# Output of a DFT surrogate for possibly hypothetical materials (not first-principles results)

When rhombohedral Ga2O3(01-12) covered by BaHBr(001) is calculated with ML-r²SCAN+rVV10 with HSE06 band edges, the valence offset (film less substrate) is 1.53 eV.
We ran ML-DFT-r2SCAN on the monoclinic Ca2Ti4SiSe5 (11-2) surface [#10] and found that its work function is 3.44 eV.
We ran ML-r²SCAN, quasi-harmonic to first order on orthorhombic CaPoO3 [#33] and found that its mean linear thermal expansion at 300 K by r2SCAN is 11.1 10⁻⁶/K.
When Na3PuSc3Te4S4 [P-1] is calculated with ML-DFT-r2SCAN, the shear modulus is 19.9 GPa.
When hexagonal TaMoZn [#194] is calculated with ML-DFT-r2SCAN, the estimated band gap is 0.00 eV.
When trigonal InGa3S4 [#156] is calculated with ML-DFT-r2SCAN, the electronic permittivity by r2SCAN is 6.16.
When BeSe(111)A covered by GeSb2Te4(0001), lattice match 3 is calculated with ML-r²SCAN+rVV10 with HSE06 band edges, the valence offset (film less substrate) is 0.41 eV.
We ran ML-r²SCAN+U on monoclinic AgAlTi2O6 [#12] and found that its estimated band gap is 2.36 eV.
When monoclinic Cs3LuI6 [#5] is calculated with ML-DFT-r2SCAN, the electronic permittivity by r2SCAN is 3.05.
When cubic Ru3Ga2As5 [#217] is calculated with ML-DFT-HSE06, the estimated band gap is 0.15 eV.
When In3AsS6 [P1] is calculated with ML-GW (G0W0 from HSE06), the estimated band gap is 2.10 eV.
When interstitial nitrogen (N_i) in tetragonal Li8N2S [#109] is calculated with ML-r²SCAN with HSE06 band edges (remark: further charges may be stable), the transition level above valence band (+1/0) is 1.41 eV.
We ran an ML model of the study of adsorption in HSE06 (starting from r²SCAN's structures) on the (111) surface of Ni2RuGa3 [P4/mmm] and found that its adsorption energy of H by HSE06 is -0.62 eV.
When orthorhombic Na2LuBiTe4 [#74] is calculated with ML-r²SCAN+rVV10 (remark: without LO-TO splitting), the top optical phonon is 165 cm⁻¹.
We ran ML-DFT-r2SCAN on tetragonal Cr9RuB6 [#87] and found that its bulk modulus is 237 GPa.
When a neutral cobalt-site vacancy (V_Co) in cubic Co2ZrRu [#225] (Co-rich) is calculated with ML-DFT-r2SCAN, the defect formation energy is 0.86 eV.